Predictions of a model fitted to DFT for real and hypothetical materials

According to ML-r2SCAN with HSE06 band edges, a silicon-site vacancy in BeAl2SiAs4 (I-42m, tetragonal) (in the growth that favours it most) (remark: further charges may be stable) has a midgap formation energy of 2.67 eV.

According to ML-r2SCAN, a-ZrO2 with a Be3Sn metal gate (remark: a learned potential made the glass) has an ideal work of separation with unrelaxed surfaces of 2.55 J m⁻².